SrCNSCl(H₂O) (2L)
functional: ML-r²SCAN+rVV10
remark: this method failed a lab check
work of separation W_sep: 0.559 J m⁻²

NbTl₂CsS₄ in I-42m, tetragonal
functional: ML-r²SCAN+rVV10
average electron effective mass: 1.50 mₑ

SnInF₅(103) in Immm, orthorhombic
functional: ML-r²SCAN
E_vac − E_VBM: 6.66 eV

Hf5SiN6 in C2
functional: ML-r²SCAN
elastic shear modulus: 144 GPa

CrMnAgS₄(101) in Imma, orthorhombic
functional: ML-LDA
electron work function: 5.13 eV

MnRbNaCl₆ in P312, trigonal
functional: ML-r²SCAN+U+rVV10
effective mass (holes): 10.6 mₑ

TaAg4Bi3As4O21 in P-1
functional: ML-r²SCAN
E_form: -1.25 eV per atom

SrTlNaF₆(0001) in P-31c, trigonal
functional: ML-r²SCAN
E_surf: 0.37 J m⁻²

S₈₀Te₂₀ glass
functional: ML-r²SCAN+rVV10
remark: a learned potential made the glass
formation energy per atom: 0.13 eV per atom

Al0.75Ga0.25N/In0.125Al0.875N on AlN(0001)
functional: ML-HSE06 with spin–orbit coupling
remark: this method failed a lab check
CBO (In₀.₁₂₅Al₀.₈₇₅N − Al₀.₇₅Ga₀.₂₅N): -0.44 eV

PaTh₃C₄(001) in P4/mmm, tetragonal
functional: ML-r²SCAN
E_surf: 0.95 J m⁻²

Ag₇InGe₁₆As₈Se₄₈ in C2/c, monoclinic
functional: ML-r²SCAN+rVV10
average electron effective mass: 0.50 mₑ

HgCd7S8 in F-43m, Cd migration by the vacancy mechanism, charge: 2, path: the easiest
functional: ML-HSE06 on a learned potential's paths
diffusion barrier: 0.99 eV

RhMoBaO₆ in P312, trigonal
functional: ML-r²SCAN+U
elastic shear modulus: 33.6 GPa

Sn₈Ti₁₃N₇ in R-3m, rhombohedral
functional: ML-r²SCAN
bulk modulus B: 131 GPa

Bi₂P₄O₁₃ in C2/c, monoclinic, nitrogen at the oxygen position
functional: ML-HSE06
remark: further charges may be stable
(0/1-) acceptor level above the valence band: 1.90 eV